# Estimates from a network trained on simulations for real and hypothetical materials (not calculations)

Task: estimate the ML-r2SCAN result for FrPdF3 (space group Pmmm).
Answer: ε_inf 3.05

Task: estimate the ML-r2SCAN result for the (100) surface of B2OS2 (space group I41md).
Answer: surface formation energy 0.40 J/m^2

Task: estimate the ML-r2SCAN result for Ti2NbZn(0 1 0) (space group Cmcm).
Answer: E_vac − E_F 4.46 eV

Task: estimate the ML-r2SCAN result for SnTe3(1 1 4) (space group P2_1).
Answer: surface formation energy 0.15 J/m^2

Q: What does ML-r2SCAN with HSE06 band edges give for Zr5Ge3 on AlN(10-10) (remark: this method failed a lab check)?
A: The n-type Schottky barrier is 2.39 eV.

Task: estimate the ML-HSE06 result for ordered Na2Zr0.5Ti0.5N2 (space group P-3m1).
Answer: predicted bandgap energy 1.50 eV

Task: estimate the ML-r2SCAN+rVV10 with HSE06 band edges result for P6/mmm YSi2(10-10) on P-3m1 ZrO2(0001) (remark: this method failed a lab check).
Answer: n-type Schottky barrier 1.17 eV

Q: What does ML-r2SCAN give for crystalline Zr3ScN4 on amorphous HfSiO4 (remark: a learned potential made the glass)?
A: The work of separation W_sep without relaxation is 1.43 J/m^2.

Task: estimate the ML-r2SCAN+U result for LaCo2AlO5 (space group Cc).
Answer: CBM effective mass 2.54 m_e

Q: What does ML-r2SCAN give for CAl3N4 (space group Pmn2_1) (temperature: 300)?
A: The κ_L (avg., isotopically pure, 300 K, r2SCAN-BTE) is 72 W m-1 K-1.

Task: estimate the ML-HSE06 result for S vacancy in C8H8N2O4S2 (space group P21/c) (remark: further charges may be stable).
Answer: acceptor ionization energy (0/−1) 3.32 eV

Q: What does ML-HSE06 on a learned potential's paths give for vacancy-mediated gold self-diffusion in gold(III) phosphate (AuPO4) (space group I-4) (ion charge: 3, path: the easiest)?
A: The activation barrier for hopping is 1.97 eV.

Task: estimate the ML-r2SCAN result for BeGa2SiN4 (space group Pc).
Answer: predicted bandgap energy 4.28 eV

Task: estimate the ML-r2SCAN+U result for Sr3WRu2O9 (space group P-1) (temperature: 300 K).
Answer: isotopically pure lattice thermal conductivity 3.4 W m-1 K-1

Q: What does ML-DD-r2SCANH with spin-orbit coupling give for chromic anhydride (CrO3) (space group Cc)?
A: The predicted bandgap energy is 4.38 eV.

Task: estimate the ML-r2SCAN+rVV10 result for amorphous Ag16Al10Se68S6 (remark: a learned potential made the glass).
Answer: mass density (ρ) 4.97 g/cm^3

Task: estimate the ML-HSE06 result for HfSc21Bi7Te15 (space group Cmcm).
Answer: predicted bandgap energy 0.00 eV

Task: estimate the ML model of a dielectric-dependent hybrid with spin–orbit coupling result for the SrSnO3/YInO3 interface, (001) orientation, at the in-plane lattice constant of SrTiO3 (remark: this method failed a lab check).
Answer: valence band offset ΔE_v (positive if lower in the second layer) -0.96 eV

Q: What does ML-r2SCAN give for Sr4Y4ZnPdPt10 (space group C2)?
A: The bulk elastic modulus is 96 GPa.

Q: What does ML-r2SCAN+rVV10 give for Zr0.58Mg0.42O0.944N0.424 glass (remark: a learned potential made the glass)?
A: The E is 137 GPa.

Task: estimate the ML-r2SCAN+rVV10 result for the YP (100) [Fm-3m]/KF (100) [Fm-3m] interface (remark: this method failed a lab check).
Answer: work per unit area to separate the interface into two free surfaces 0.55 J/m^2

Task: estimate the ML-r2SCAN with HSE06's shift result for (Ta2O5)0.575(ZrO2)0.252(SiO2)0.173 glass (remark: a learned potential made the glass; this method failed a lab check).
Answer: predicted Tauc gap 4.78 eV

Task: estimate the ML-r2SCAN result for ZrTi8V2Zn9Ni4 (space group R3m).
Answer: modulus of rigidity 64 GPa

Q: What does ML-r2SCAN+rVV10 give for the NbN (100) [Fm-3m]/Sr2TiO4 (001) [I4/mmm] interface (remark: this method failed a lab check)?
A: The work per unit area to separate the interface into two free surfaces is 1.03 J/m^2.

Q: What does ML-r2SCAN with HSE06 band edges give for As vacancy in BAs (space group F-43m) (in the growth that favours it most) (remark: further charges may be stable)?
A: The formation energy with the Fermi level at midgap is 4.74 eV.

Task: estimate the ML-HSE06 with spin–orbit coupling result for the AlGaAs (Al fraction 0.3125)/InAlAs (In fraction 0.6875) interface, (110) orientation, at the in-plane lattice constant of GaAs0.375P0.625 (remark: this method failed a lab check).
Answer: conduction band offset ΔE_c (positive if lower in the first layer) -0.55 eV

Task: estimate the ML-r2SCAN with HSE06 band edges result for a nitrogen-for-oxygen substitution in bixbyite lutetium sesquioxide (remark: further charges may be stable).
Answer: acceptor ionization energy (0/−1) 2.34 eV

Task: estimate the ML-HSE06 result for SnMoO2F6 (space group Amm2).
Answer: ε_inf 2.48

Q: What does an ML model of the study of adsorption in HSE06+D4 (starting from r2SCAN's structures) give for the (001) surface of CdPt3As (space group P4/nmm)?
A: The sulfur adsorption energy E_ads at the HSE06-D4 level is -0.97 eV.

Q: What does ML-r2SCAN give for glassy W71Cu29 (remark: a learned potential made the glass)?
A: The mass density (ρ) is 16.34 g/cm^3.

Q: What does ML-r2SCAN+rVV10 with HSE06 band edges give for Sc2O3 (111) [Fddd] with a Ni3Sn4 (001) [C2/m] overlayer (remark: this method failed a lab check)?
A: The n-type Schottky barrier is 1.54 eV.

Task: estimate the ML-r2SCAN+rVV10 with HSE06 band edges result for the Al (100)–MoTe2 monolayer interface (remark: this method failed a lab check).
Answer: n-type Schottky barrier 0.63 eV